These calculated values have been blurred a little, so none is exact.

Approximate r2SCAN puts the E_mig for 3D diffusion for Zr hopping between interstitial positions in tetragonal SrTiO3 (I4/mcm, #140, +4 charge state) at 2.6 eV.
The approximate r2SCAN value of the migration barrier along [0 1 0] for Ta hopping between interstitial positions in β-Ga2O3 (C2/m, #12, +5 charge state) (remark: In r2SCAN a form with the displaced host atom further from the guest, or the host further rearranged, lies up to 0.3 eV below the lowest compact form; The r2SCAN search in 240 sites also met a path whose top is at only about 1.6 eV) is about 2.0 eV.
Note that the approximate r2SCAN E_mig for 3D diffusion for As hopping between interstitial positions in bixbyite Y2O3 (Ia-3, #206, +3 charge state) is about 2.30 eV.
Turning to O hopping between interstitial positions in rock-salt TaC (Fm-3m, #225), the approximate r2SCAN E_mig for 3D diffusion amounts to 0.6 eV.
The short answer is that the approximate HSE06 E_mig for 3D diffusion for Br hopping between interstitial positions in diamond-cubic C (Fd-3m, #227, -1 charge state) (remark: r2SCAN's barrier changed by +0.36 eV from the smaller supercell to the larger, so it may not be converged in the cell's size) is 5.77 eV.
In approximate r2SCAN, the E_mig for 3D diffusion associated with Ag hopping between interstitial positions in cuprite Cu2O (Pn-3m, #224, neutral, unpaired electrons: 1) (remark: The search reached its limit of time before it had tried every likely hop, so a lower path is likelier than usual; The lowest form's or the saddle's largest moves, in the smaller cell and then in HSE06, add up to over 0.8 Å, so HSE06's value is less sure) is 0.9 eV.
Q: What is the approximate r2SCAN E_mig for 3D diffusion for Ga migration by the vacancy mechanism in TaC (Fm-3m, rock-salt, on Ta's site, paired with a vacancy of Ta) (remark: The lowest form has the vacancy as far from the guest as the definition allows, so they may repel, and be kept together only by the definition)? A: 5.0 eV.
The table lists the approximate HSE06 E_mig for 3D diffusion for Au migration by the interstitial mechanism in ZnS (F-43m, zinc-blende, charge +1) as 0.3 eV.
The approximate HSE06 prediction for the barrier to migration along the (0 0 1) plane of H migration by the interstitial mechanism in MoS2 (P63/mmc, bulk 2H, charge +1) is 0.5 eV.
Using approximate HSE06, we find that the migration barrier along [0 0 1] for Ni hopping between interstitial positions in polar orthorhombic HfO2 (Pca21, #29, +2 charge state, unpaired electrons: 2) is 2.82 eV.
Modelling Zr migration by the vacancy mechanism in InP (F-43m, zinc-blende, on In's site, paired with a vacancy of In, charge -2) with approximate r2SCAN, one finds that the E_mig for 3D diffusion is 1.41 eV.
Applied to S migration by the vacancy mechanism in Si3N4 (P63/m, β-phase, on N's site, paired with a vacancy of N, charge +2), approximate HSE06 gives the E_mig for 3D diffusion as about 4.89 eV.
Property: E_mig for 3D diffusion; system: Mo hopping between interstitial positions in fluorite-type CaF2 (Fm-3m, #225, +2 charge state) (remark: r2SCAN's barrier changed by -0.50 eV from the smaller supercell to the larger, so it may not be converged in the cell's size; The program warned of excitonic_instability at the lowest form or on the highest hop, so an electronic state may not be the lowest; At the highest saddle the closed shell isn't the lowest electronic state; If the spin changes on the way, to 2 unpaired electrons, the barrier in r2SCAN in the smaller cell could be as low as 3.77 eV; If the spin changes on the way, to 4 unpaired electrons, the barrier in r2SCAN could be as low as 2.74 eV; If the spin changes on the way, to 4 unpaired electrons, the barrier in HSE06 could be as low as 2.74 eV); approximate r2SCAN value: about 4.09 eV.
Result for Ta hopping between interstitial positions in wurtzite BeO (P63mc, #186, +5 charge state) (remark: r2SCAN's barrier changed by +0.32 eV from the smaller supercell to the larger, so it may not be converged in the cell's size; In r2SCAN another form that isn't compact lies up to 0.2 eV below the one that the barrier counts from), approximate r2SCAN level, barrier to migration along the (0 0 1) plane: about 2.6 eV.
The migration barrier along [0 1 0] for H hopping between interstitial positions in θ-Al2O3 (C2/m, #12, +1 charge state), according to approximate r2SCAN, is about 0.3 eV.
The approximate r2SCAN prediction for the E_mig for 3D diffusion of Be hopping between interstitial positions in cuprite Cu2O (Pn-3m, #224, +2 charge state) (remark: In r2SCAN a form with the displaced host atom further from the guest, or the host further rearranged, lies up to 0.1 eV below the lowest compact form; The lowest form's or the saddle's largest moves, in the smaller cell and then in HSE06, add up to over 0.8 Å, so HSE06's value is less sure) is 0.69 eV.
Going by approximate r2SCAN, the E_mig for 3D diffusion for Zr hopping between interstitial positions in Ge (+2 charge state, unpaired electrons: 2) should be 1.3 eV.
Question: For Zn migration by the interstitial mechanism in CaF2 (Fm-3m, fluorite-type, charge +2), what is the E_mig for 3D diffusion in approximate r2SCAN? Answer: 2.6 eV.
